Within ML-r2SCAN, calcium tellurite [P2₁, #4] is found to have a static relative permittivity of 9.0.
Within ML-r2SCAN, quasi-harmonic to first order, BN₃Zn₃ [P1̄, #2] is found to have a direction-averaged linear expansion coefficient αL(300 K) computed with the r2SCAN functional of 7.8 ppm/K.
Within ML-r2SCAN+rVV10, a neutral missing tungsten atom in ordered W₀.₇₅Mo₀.₂₅Se₂ [P6̄m2, #187] (tungsten-rich environment) is found to have a defect formation enthalpy ΔHf of 5.62 eV.
As₆Hf₄MoTi [P6̄m2, #187] was studied in ML-r2SCAN, where its ΔHf equals -0.95 eV/atom.
amorphous Si₀.₄₂Al₀.₄₁La₀.₁₇O₁.₇₁ was studied in ML-r2SCAN (remark: a learned potential made the glass), where its predicted band gap (tail states included) equals 4.31 eV.
Within ML-r2SCAN+D3, amorphous Se₀.₄₂As₀.₃₅Te₀.₁₆Si₀.₀₇ (remark: a learned potential made the glass) is found to have an E_form of -0.05 eV/atom.
Within ML-r2SCAN, ClF₂K [R3̄m, #166] is found to have a ΔHf of -1.81 eV/atom.
Within ML-r2SCAN+rVV10, Mo(110) in contact with NaTaO₃(010) (remark: this method failed a lab check) is found to have a work of separation (WoS) of 0.86 J/m^2.
C5H5NF [P21/c] was studied in ML-r2SCAN+rVV10, where its electron effective mass equals 4.2 m_e.
Within ML-r2SCAN, the Ba₂LiPd(101̄0) surface [P6₃/mmc, #194] is found to have a surface formation energy of 0.31 J/m^2.
Within ML-r2SCAN with HSE06's shift, amorphous Hf91Mo9 oxide (remark: a learned potential made the glass; this method failed a lab check) is found to have a predicted optical band gap (Tauc) of 4.08 eV.
the AlFrH₄(0 0 1) surface [P4₂/nmc, #137] was studied in ML-r2SCAN, where its ionization potential (IP) equals 5.06 eV.
Within ML-r2SCAN, the Ga₂Mn₃Ni₆RuTi₆(0 0 1) surface [C2/m, #12] is found to have a surface formation energy of 2.14 J/m^2.
Within ML-r2SCAN, Ti3VW4 [R-3m] is found to have a shear modulus μ of 58 GPa.
FLuMoO₄ [Pmn2₁, #31] was studied in ML-r2SCAN (remark: without LO-TO splitting), where its top zone-centre optical mode equals 985 cm^-1.
Within ML-r2SCAN with HSE06 band edges, Sn vacancy in Nb2RuPdSn2 [I-42d] (remark: further charges may be stable) is found to have a (0/1-) charge transition level above the VBM of 0.53 eV.
the NiPTe(0 0 1) surface [Pbca, #61] was studied in ML-r2SCAN, where its workfunction equals 4.68 eV.
Within ML-r2SCAN, Na2RuOsO6 [I-42m] is found to have a r2SCAN plasma frequency of 2.65 eV.
Within ML-r2SCAN+U, the CaO₆PdSn₂(0 4 1) surface [Cmmm, #65] is found to have an ionization potential (IP) of 4.97 eV.
AuBa₂Si [P2/m, #10] was studied in ML-r2SCAN+rVV10, where its shear modulus μ equals 11.5 GPa.
amorphous W₀.₉Ti₀.₀₆Ga₀.₀₄Ox was studied in ML-r2SCAN+rVV10 (remark: a learned potential made the glass), where its E_form equals -2.25 eV/atom.
Br₅GaNa₄ [C2/m, #12] was studied in ML-r2SCAN+rVV10, where its electron effective mass equals 0.77 m_e.
AsNi₉Te₂ [P4/mmm, #123] was studied in ML-r2SCAN, where its compression modulus equals 165 GPa.
Within ML-r2SCAN, N₃ScZn₃ [P6₃/mmc, #194] is found to have a clamped-ion permittivity ε∞ computed with the r2SCAN functional of 7.95.